{"formula": "Sc₆ZnAg", "sg": "P4/mmm", "xc": "ML-r²SCAN", "interband ε2 (1 eV)": 31.9}
{"formula": "Zr4InSn7", "sg": "I-4m2", "xc": "ML-r²SCAN", "interband ε2 (1 eV)": 34.6}
{"formula": "Ta₁₁Te₇WS₂₉", "sg": "P-1", "xc": "ML-r²SCAN", "interband ε2 (1 eV)": 4.96}
{"formula": "Sr2ZnAu3Sn4", "sg": "P-4m2", "xc": "ML-r²SCAN+rVV10", "interband ε2 (1 eV)": 18.7}
{"formula": "Ti4HfSi3", "sg": "I4/mcm", "xc": "ML-r²SCAN", "interband ε2 (1 eV)": 29.1}
{"formula": "Sm₃Zn₉In₆C₁₁", "sg": "P-3m1", "xc": "ML-r²SCAN", "interband ε2 (1 eV)": 10.9}
{"formula": "Pt₂MnSn₄", "sg": "R-3m", "xc": "ML-r²SCAN", "interband ε2 (1 eV)": 33.2}
{"formula": "W₃Mn", "sg": "Fm-3m", "xc": "ML-r²SCAN", "interband ε2 (1 eV)": 45.6}